Estimates, from a fitted model

compound | ML-estimated nanoindentation hardness [GPa]
Co2MoP4 | 10.1
MnAlPd₂ | 2.98
Al₄Ga₃Te₆Au₃ | 1.96
TiNb₂ | 2.69
Cu3S4 | 2.07
TbGa4 | 3.22
K5TeI9 | 0.58
P4/nmm Mo2As | 6.9
EuRh₆ | 2.54
AgFeAs | 1.99
Ti0.71V2.29 | 4.13
ReBrO3 | 2.23
HfTiNbVIr | 6.0
Amm2 W3Rh5 | 8.2
NiSbRh | 2.62
Ir₀.₇₇Re₀.₂₃ | 5.4